Estimated by a model fitted to DFT

| Compound | Theory | Work of separation [J/m^2] |
|---|---|---|
| cubic Y₂Ti₂O₇ (110) on cubic BeS (110) | estimated r2SCAN+rVV10 | 0.96 |